# Approximate values from a learned model for possibly hypothetical materials

Sb3As6C3Se4S2 [P21/m] by ML-r2SCAN -> cohesive energy per atom 3.57 eV atom⁻¹
Sr$_2$Mg$_4$SbAs$_3$ [P-3m1] by ML-r²SCAN+rVV10 -> cohesive energy per atom 3.36 eV atom⁻¹
Tl$_2$NiSnS$_4$ [C2] by ML-r2SCAN -> cohesive energy per atom 3.43 eV atom⁻¹
RuGa3Pd2 [Cmmm] by ML-r2SCAN -> cohesive energy per atom 4.32 eV atom⁻¹